# Approximate values from a learned model

With ML-RPBE, we obtain for a (011)-oriented surface of orthorhombic AuSn4Zn15Mg3 [Cmcm, orthorhombic] a DFT-RPBE CO adsorption energy of -0.27 eV.

With ML-r2SCAN, we obtain for a (211)-oriented surface of cubic ZnTa [Pm-3m, cubic] a r2SCAN-calculated sulfur adsorption energy ΔE_S of -3.25 eV.

With ML-RPBE, we obtain for a (100)-oriented surface of tetragonal SrLi11 [I4_1/amd, tetragonal] an E_ad of H using RPBE of -0.56 eV.

Calculations on a (101)-oriented surface of tetragonal Fe2Mn5S8 [I4/mmm, tetragonal] with ML-RPBE yield an E_ad of S using RPBE of 0.16 eV.

Calculations on a (11-20)-oriented surface of trigonal Co2Ni7 [P-3m1, trigonal] with ML-RPBE yield an E_ad of Cl using RPBE of -1.12 eV.

With ML-r2SCAN, we obtain for a (112)-oriented surface of tetragonal Al3Rh [I4/mmm, tetragonal] a r2SCAN-calculated oxygen adsorption energy ΔE_O of -1.84 eV.

Calculations on a (11-21)-oriented surface of hexagonal SnRh3Cu3Ge2 [P-6, hexagonal] with ML-RPBE yield an E_ad of N using RPBE of 0.68 eV.

With an ML model of the study of adsorption in HSE06 (starting from r²SCAN+rVV10's structures), we obtain for a (0001)-oriented surface of rhombohedral GdLiS2 [R-3m, rhombohedral] a ΔE_ads(CO) at the HSE06 level of -0.21 eV.

Calculations on a (010)-oriented surface of monoclinic Co7Ga3 [C2/m, monoclinic] with an ML model of the study of adsorption in HSE06+D4 (starting from r²SCAN's structures) yield an adsorption energy of nitrogen from HSE06 with the D4 dispersion correction of -0.39 eV.

With an ML model of the study of adsorption in HSE06+D4 (starting from r²SCAN's structures), we obtain for a (10-11)-oriented surface of hexagonal SnPt3 [P6_3/mmc, hexagonal] an adsorption energy of hydrogen from HSE06 with the D4 dispersion correction of -0.77 eV.

With an ML model of the study of adsorption in HSE06+D4 (starting from r²SCAN's structures), we obtain for a (101)-oriented surface of monoclinic Zr2Sc6B3Rh4C6 [C2/m, monoclinic] an adsorption energy of hydrogen from HSE06 with the D4 dispersion correction of -1.21 eV.

With ML-RPBE, we obtain for a (110)-oriented surface of tetragonal GaSi3 [I-42d, tetragonal] a DFT-RPBE CO adsorption energy of -0.54 eV.

With ML-RPBE, we obtain for the (111) surface of CoCu2Au13 [I4/mmm] a DFT-RPBE HCOO adsorption energy of -0.40 eV.

With ML-r2SCAN, we obtain for a (100)-oriented surface of cubic TiAg3S4 [P-43m, cubic] a r2SCAN-calculated nitrogen adsorption energy ΔE_N of 1.67 eV.

With ML-RPBE, we obtain for a (102)-oriented surface of tetragonal ScCu3Se4 [I-42m, tetragonal] an E_ad of O using RPBE of 1.17 eV.

With ML-RPBE, we obtain for a (001)-oriented surface of orthorhombic MgLaS2 [Pmma, orthorhombic] a DFT-RPBE CO adsorption energy of -0.49 eV.

Calculations on the (110) surface of Ru2GaAl [Fm-3m] with ML-RPBE yield a DFT-RPBE CO adsorption energy of -1.98 eV.

With an ML model of the study of adsorption in HSE06+D4 (starting from r²SCAN+rVV10's structures), we obtain for a (010)-oriented surface of monoclinic SnTi5C3 [C2/m, monoclinic] an adsorption energy of oxygen from HSE06 with the D4 dispersion correction of -2.85 eV.

Calculations on the (130) surface of CaNbIr [Imma] with ML-RPBE yield a DFT-RPBE CO adsorption energy of -2.60 eV.

With ML-RPBE, we obtain for a (010)-oriented surface of orthorhombic Ni14TiSi [Amm2, orthorhombic] an E_ad of C using RPBE of 1.69 eV.

With ML-r2SCAN, we obtain for a (001)-oriented surface of monoclinic Pt2IrNi2 [P2/m, monoclinic] a r2SCAN-calculated hydrogen adsorption energy ΔE_H of -0.32 eV.

Calculations on a (112)-oriented surface of tetragonal RuCo3Al [I4/mmm, tetragonal] with ML-r2SCAN yield an adsorption energy of NH3 calculated with the r²SCAN functional of -1.00 eV.

Calculations on a (011)-oriented surface of monoclinic TiCoGe2 [P2_1/m, monoclinic] with ML-RPBE yield an E_ad of H using RPBE of -0.17 eV.

Calculations on the (0001) surface of HfS2 [P-3m1] with ML-RPBE yield an E_ad of O using RPBE of 2.06 eV.

With ML-r2SCAN, we obtain for a (10-10)-oriented surface of hexagonal BaSe2Ga3 [P6/mmm, hexagonal] a r2SCAN-calculated carbon adsorption energy ΔE_C of 4.06 eV.

Calculations on a (11-2)-oriented surface of monoclinic Ag7Si3 [C2/m, monoclinic] with an ML model of the study of adsorption in HSE06 (starting from r²SCAN's structures) yield an adsorption energy E_ads of H at the HSE06 level of -0.07 eV.

With ML-RPBE, we obtain for the (10-10) surface of BaBiP [P-31m] an E_ad of O using RPBE of -0.24 eV.

Calculations on the (110) surface of Sc2TiIn [Cmcm] with ML-RPBE yield a DFT-RPBE OH adsorption energy of -2.22 eV.

With ML-RPBE, we obtain for a (001)-oriented surface of tetragonal Mn2CaN2 [I4/mmm, tetragonal] an E_ad of H using RPBE of -0.27 eV.

With an ML model of the study of adsorption in HSE06 (starting from r²SCAN+rVV10's structures), we obtain for a (010)-oriented surface of orthorhombic Cu2NiSc [Cmcm, orthorhombic] a ΔE_ads(CO) at the HSE06 level of -1.63 eV.

With ML-RPBE, we obtain for a (10-10)-oriented surface of hexagonal IrCa [P6_3/mmc, hexagonal] an E_ad of S using RPBE of -2.39 eV.

With ML-r2SCAN, we obtain for a (101)-oriented surface of monoclinic Au2Pt3PdGa2 [P2/m, monoclinic] a r2SCAN-calculated fluorine adsorption energy ΔE_F of -0.19 eV.